Estimates from a network trained on simulations for real and hypothetical materials (not first-principles results)

SnCdTi2Mg2O8 [Pmn2_1]
functional: ML-DFT-HSE06
estimated band gap with spin-orbit coupling: 2.96 eV

Sc2Pt9Ir [P4/mmm]
functional: ML-DFT-r2SCAN
estimated band gap with spin-orbit coupling: 0.00 eV

BaAg5HgF12 [C2/m]
functional: ML-DFT-r2SCAN
estimated band gap with spin-orbit coupling: 0.03 eV

InNa6Sb4Te9S2 [P-1]
functional: ML-DFT-r2SCAN
estimated band gap with spin-orbit coupling: 0.74 eV

AuNiAl3Se3 [R3]
functional: ML-DFT-r2SCAN
estimated band gap with spin-orbit coupling: 0.45 eV

SrCeTlRhBr12 [C2/m]
functional: ML-r2SCAN+rVV10
estimated band gap with spin-orbit coupling: 0.75 eV

GaLa2SiO6 [R-3c]
functional: ML-r2SCAN+U
estimated band gap with spin-orbit coupling: 0.74 eV

CrGaGeO6 [P4_2nm]
functional: ML-r2SCAN+U
estimated band gap with spin-orbit coupling: 0.27 eV

BiSr2Sb2 [Immm]
functional: ML-r2SCAN+rVV10
estimated band gap with spin-orbit coupling: 0.00 eV

K2B2Ga2O7 [P-3m1]
functional: ML-DFT-r2SCAN
estimated band gap with spin-orbit coupling: 4.35 eV

TaAl3OS [P-1]
functional: ML-HSEsol
estimated band gap with spin-orbit coupling: 0.04 eV

La2Y4As3Pd24 [P-3m1]
functional: ML-DFT-r2SCAN
estimated band gap with spin-orbit coupling: 0.00 eV

Cd4N2IBr [R-3m]
functional: ML-r2SCAN+rVV10
estimated band gap with spin-orbit coupling: 0.70 eV

YGa6Sn3Au18 [P-3m1]
functional: ML-DFT-r2SCAN
estimated band gap with spin-orbit coupling: 0.00 eV

ScSiTe3 [P-31m]
functional: ML-HSE06+D3
estimated band gap with spin-orbit coupling: 1.04 eV

TaAg5 [Cmmm]
functional: ML-DFT-r2SCAN
estimated band gap with spin-orbit coupling: 0.00 eV

GaSr2SbS5 [Pnma]
functional: ML-DFT-HSE06
estimated band gap with spin-orbit coupling: 2.92 eV

Au2Cd2Sc6Ca2Se8S5 [Cm]
functional: ML-HSE06+D3
estimated band gap with spin-orbit coupling: 1.56 eV

AuCuMgGe2 [I-4m2]
functional: ML-DFT-r2SCAN
estimated band gap with spin-orbit coupling: 0.00 eV

SnGaNiSe4 [Imma]
functional: ML-DFT-r2SCAN
estimated band gap with spin-orbit coupling: 0.00 eV

BaPoS3 [P21/m]
functional: ML-r2SCAN+rVV10
estimated band gap with spin-orbit coupling: 0.75 eV

Na4CrTaO6 [C2]
functional: ML-DFT-HSE06
estimated band gap with spin-orbit coupling: 4.87 eV

Ga4Pt2Sr [P-1]
functional: ML-DFT-r2SCAN
estimated band gap with spin-orbit coupling: 0.00 eV

ZnMgSe2 [Cm]
functional: ML-GW (G0W0@r2SCAN)
estimated band gap with spin-orbit coupling: 3.48 eV

CdMgSe2 [R3]
functional: ML-GW (G0W0@r2SCAN)
estimated band gap with spin-orbit coupling: 2.93 eV

Y3Ru2PdZn3 [P-62m]
functional: ML-DFT-r2SCAN
estimated band gap with spin-orbit coupling: 0.00 eV

Pd2ZnMgSm4O12 [P-1]
functional: ML-DFT-HSE06
remark: 4f levels left out
estimated band gap with spin-orbit coupling: 2.95 eV

CePtTi [F-43m]
functional: ML-r2SCAN+rVV10
estimated band gap with spin-orbit coupling: 0.00 eV

Sr5Si3Sb6Pt16 [C2]
functional: ML-DFT-r2SCAN
estimated band gap with spin-orbit coupling: 0.00 eV

RuW2V3 [P4/mmm]
functional: ML-DFT-r2SCAN
estimated band gap with spin-orbit coupling: 0.00 eV

CrIn15Pb8O40 [P1]
functional: ML-DFT-HSE06
estimated band gap with spin-orbit coupling: 1.26 eV

Zr9Mn3Ni3Pt [P42/mnm]
functional: ML-DFT-r2SCAN
estimated band gap with spin-orbit coupling: 0.00 eV